Surrogate-model predictions

Formula & Functional & Remark & Work per unit area to separate the interface into two free surfaces [J m-2] \\
\hline
K(110) [Im$\bar{3}$m]/ZrS$_{3}$(001) [P2$_{1}$/m] interface & ML-predicted r²SCAN+rVV10 & this method failed a lab check: work of separation & 1.11 \\
Tm$_{2}$O$_{3}$(110) [Ia$\bar{3}$]/ZnS(110) [F$\bar{4}$3m] interface & ML-predicted r²SCAN+rVV10 & - & 1.31 \\